{"compound": "V2FeAs", "space_group": "P4/mmm, no. 123", "system": "As/V site exchange, charge: 0", "method": "ML-r2SCAN", "energy required to interchange two atoms on nearby lattice sites [eV]": 2.6}
{"compound": "CuWO4", "space_group": "P-1", "system": "Cu and W on each other's sites, charge: 0", "method": "ML-r2SCAN", "energy required to interchange two atoms on nearby lattice sites [eV]": 3.3}
{"compound": "In8As7P", "space_group": "F-43m, no. 216", "system": "As/In site exchange, charge: 0", "method": "ML-r2SCAN+rVV10", "energy required to interchange two atoms on nearby lattice sites [eV]": 2.8}
{"compound": "Ba5Ho8Zn4O21", "space_group": "I4/m", "system": "Ba and Zn on each other's sites, charge: 0", "method": "ML-r2SCAN", "energy required to interchange two atoms on nearby lattice sites [eV]": 4.1}